Predictions of a model fitted to DFT for known or invented materials

When TiGe2Ag in I4/mmm, No. 139 is calculated with ML-r²SCAN, the unscreened plasma energy of free electrons is 4.1 eV.